Machine-learning estimates, not calculations

polar orthorhombic HfO2, Ag_Hf-Al_Hf complex
functional: ML-estimated HSE06
binding energy associated with Ag_Hf(0) + Al_Hf(0) → Ag_Hf–Al_Hf(0): 1.24 eV